| Compound | Space group | System | Functional | Remark | Result |
|---|---|---|---|---|---|
| ordered LiAlSe0.5S1.5 | No. 5 | Sb atom occupying a S lattice site | an ML model of the study of a defect (r2SCAN+rVV10, against HSE06's band edges, with one trapped carrier's self-interaction removed) | further charges may be stable | defect's formation energy in mid-gap, under the growth that favours it 1.73 eV |
| YBi2PuO8 | C2/m | interstitial Sb | an ML model of the study of a defect (r2SCAN, against HSE06's band edges) | further charges may be stable | defect's formation energy in mid-gap, under the growth that favours it 1.87 eV |
| wurtz-stannite Cu2MgSiSe4 | - | Ni atom occupying a Cu lattice site, growth conditions giving the lowest defect formation energy | ML-r2SCAN with HSE06 band edges | further charges may be stable | formation energy with Fermi level in mid gap 0.86 eV |
| CsAgCuVTe4 | No. 33 | Cs antisite on the Te site, growth conditions giving the lowest defect formation energy | ML-r2SCAN+rVV10 with HSE06 band edges | further charges may be stable | formation energy with Fermi level in mid gap 2.41 eV |
| ordered Ga0.5In0.5P | No. 160 | Zn atom occupying an In lattice site | an ML model of the study of a defect (r2SCAN, against HSE06's band edges) | further charges may be stable | defect's formation energy in mid-gap, under the growth that favours it -0.04 eV |
| Be4Po3Se | No. 31 | interstitial Ag atom | an ML model of the study of a defect (r2SCAN, against HSE06's band edges) | further charges may be stable | defect's formation energy in mid-gap, under the growth that favours it 2.13 eV |
| CaMg(CO3)2 | R-3c | Ho on Ca's site, in the growth that favours it most | ML-r2SCAN with HSE06 band edges | further charges may be stable | formation energy with Fermi level in mid gap 0.70 eV |
| CaSi2O5 | Pnma | interstitial Si, in the growth that favours it most | ML-r2SCAN with HSE06 band edges | further charges may be stable | formation energy with Fermi level in mid gap 3.90 eV |
| Sr3Al6VO14 | C2/m | F on O's site, in the growth that favours it most | ML-r2SCAN with HSE06 band edges | further charges may be stable | formation energy with Fermi level in mid gap 0.39 eV |
| Cu2MgSnTe4 | No. 121 | interstitial Li atom | an ML model of the study of a defect (r2SCAN+rVV10, against HSE06's band edges) | further charges may be stable | defect's formation energy in mid-gap, under the growth that favours it 0.64 eV |
| Na2MgZn3InIrS8 | R3 | Mn on S's site, in the growth that favours it most | ML-r2SCAN+rVV10 with HSE06 band edges | further charges may be stable | formation energy with Fermi level in mid gap 3.23 eV |
| PrTeI | Pmmn | interstitial Ti | an ML model of the study of a defect (r2SCAN+rVV10, against HSE06's band edges, with one trapped carrier's self-interaction removed) | further charges may be stable | defect's formation energy in mid-gap, under the growth that favours it 0.91 eV |
| Si3N4 | P31c | Ga on Si's site | an ML model of the study of a defect (r2SCAN, against HSE06's band edges, with one trapped carrier's self-interaction removed) | further charges may be stable | defect's formation energy in mid-gap, under the growth that favours it 0.39 eV |
| LiGeSe2 | P-1 | N on Se's site, in the growth that favours it most | ML-r2SCAN with HSE06 band edges | further charges may be stable | formation energy with Fermi level in mid gap 2.34 eV |
| CaTiO3 | No. 62 | interstitial S atom | an ML model of the study of a defect (r2SCAN, against HSE06's band edges) | further charges may be stable | defect's formation energy in mid-gap, under the growth that favours it 2.90 eV |
| In2Ge3As6 | No. 5 | In antisite on the As site, growth conditions giving the lowest defect formation energy | ML-r2SCAN with HSE06 band edges | further charges may be stable | formation energy with Fermi level in mid gap 1.63 eV |